# A fitted model's guesses for known or invented materials (not first-principles results)

[ML-r2SCAN] tetragonal Ag4 Ba1 Mg4 (I4/m, tetragonal), neutral vacant Ag site (Va_{Ag}), silver-rich environment: formation energy = 0.76 eV
[ML-r2SCAN] IrGe/H-terminated diamond (100): interface energy = 1.58 J/m²
[ML-HSE06] monoclinic Ba3 Cr2 O9 (C2/c, monoclinic): estimated band gap = 3.39 eV
[ML-r2SCAN] tetragonal Ce1 Co2 Sb2 (P4/nmm, tetragonal), neutral vacant Sb site (Va_{Sb}), antimony-rich environment: formation energy = 2.12 eV
[ML-r2SCAN] rhombohedral B18 Rb4 Sc4 Se9 Te9 (R3, rhombohedral): electron effective mass = 1.07 electron masses
[ML-r2SCAN+rVV10] tetragonal ThNI (thorium nitride iodide) (P4/nmm, tetragonal), (001)-oriented surface, from the bulk band edges: ionization energy = 6.19 eV
[ML-r2SCAN] Pt3In/HfO2 gate stack, interfacial oxygen 2 nm⁻² (remark: a learned potential made the glass): unrelaxed work of separation = 2.11 J/m²
[ML-r2SCAN] PdCoO2/Si (100): interface energy = -4.80 J/m²
[ML-r2SCAN+rVV10 with HSE06 band edges] P4/mbm V3B2 (100) on an I4_1/amd HfSiO4 (100) substrate (remark: this method failed a lab check): electron barrier = 2.17 eV
[ML-r2SCAN with HSE06 band edges] magnesium tin selenide Mg₂Sn₅Se₁₂ (P2/m), substitutional samarium impurity at the magnesium site, under the most favorable growth conditions for the defect (remark: further charges may be stable): formation energy with Fermi level in mid gap = 0.41 eV
[ML-r2SCAN] Y3Cu4Zn2 (C2/m): estimated band gap = 0.00 eV
[ML-r2SCAN+rVV10] (Bi2O3)0.65(Al2O3)0.35 glass (remark: a learned potential made the glass): Young's modulus = 59 GPa
[ML-r2SCAN] Si0.74Mg0.26O0.982N0.506 glass (remark: a learned potential made the glass): formation energy = -2.21 eV/atom
[ML-r2SCAN] NdSr3In (P21/c), Nd and Sr on each other's sites, charge: 0: energy to exchange two nearby atoms = 0.08 eV
[ML-r2SCAN] C8H8O3S (P21/c), neutral S vacancy, S-rich: formation energy = 1.15 eV
[ML-HSE06] rhombohedral Al4 As4 Hg1 S1 (R3m, rhombohedral), Mg substitutional on Hg (Mg_{Hg}) (remark: further charges may be stable): transition level above valence band (+1/0) = 0.01 eV